Properties predicted by machine learning for materials that may not exist (not simulated directly)

When S_i migration in K4(S2)(CO3) (space group P-6m2) (ion charge: 2, path: the easiest) is calculated with ML-r2SCAN on a learned potential's paths, the diffusion barrier is 0.45 eV.